# ML estimates for materials that may not exist

| Crystal | Space group | Case | Theory | Result |
|---|---|---|---|---|
| monoclinic CsRbAgAs | P21/m, #11 | - | ML-r2SCAN+SOC | valence-band spin-splitting coefficient α 0.000 eV Å |
| orthorhombic BaSrMgTe3 | Cmcm, #63 | - | ML-r2SCAN+rVV10 shifted to the HSE06 gap | n (E ∥ c, λ = 589 nm) 2.6 |
| rhombohedral ordered Ca0.75Sr0.25Mg2 | R3m, #160 | - | ML-r2SCAN meta-GGA | cell volume per atom 29 A^3/atom |
| monoclinic Ba5Si2N6 | C2/c, #15 | substitutional Al impurity at the Si site (AlSi) | ML-r2SCAN, against HSE06's band edges | ionisation energy of the defect's deepest level with respect to the closer band edge 0.6 eV |